Rough figures, taken from calculations and perturbed at random.

Q: What is the approximate HSE06 + SOC hole barrier from the first layer into the second for the GaP–Al$_{0.25}$Ga$_{0.75}$As$_{0.125}$P$_{0.875}$ heterointerface on a (001) GaP substrate? A: about 0.1 eV.
The predicted hole barrier from the first layer into the second for the ZnS$_{0.5625}$Se$_{0.125}$Te$_{0.3125}$–ZnSe heterointerface on a (001) GaAs substrate, using approximate HSE06 + SOC, is about 0.58 eV.
Within the approximate dielectric-dependent hybrid + SOC approximation, the hole barrier from the first layer into the second for the PbGeO$_3$–LaAl$_{0.75}$Lu$_{0.25}$O$_3$ heterointerface on a (001) PbGeO$_3$ substrate takes the value about 0.35 eV.
Based on approximate HSE06 + SOC, the hole barrier from the first layer into the second for the Hg$_{0.0625}$Cd$_{0.0625}$Mg$_{0.875}$S–ZnSe heterointerface on a (001) ZnSe substrate is estimated at -1.26 eV.
For Ge/ZnS0.1875Se0.8125 on Ge(110), the approximate HSE06 + SOC hole barrier from the first layer into the second is 1.6 eV.
Applied to In0.6875Al0.3125As/In0.4375Ga0.5625As0.75Sb0.25 on InP(110), approximate HSE06 + SOC gives the hole barrier from the first layer into the second as -0.46 eV.
The hole barrier from the first layer into the second for the β-Ga$_2$O$_3$–β-(Al$_{0.75}$In$_{0.25}$)$_2$O$_3$ heterointerface on a (010) β-Al$_{1.5}$In$_{0.5}$O$_3$ substrate (remark: this method failed a lab check: barrier for holes), according to approximate dielectric-dependent hybrid + SOC, is 0.36 eV.
Q: What is the approximate HSE06 + SOC hole barrier from the first layer into the second for the In$_{0.8125}$Ga$_{0.1875}$As$_{0.3125}$P$_{0.6875}$–InP heterointerface on a (001) InP substrate? A: 0.2 eV.
Within the approximate HSE06 + SOC approximation, the hole barrier from the first layer into the second for the Cd$_{0.125}$Mg$_{0.875}$S$_{0.9375}$Se$_{0.0625}$–Al$_{0.1875}$Ga$_{0.8125}$As$_{0.75}$P$_{0.25}$ heterointerface on a (110) GaAs substrate takes the value about -2.18 eV.
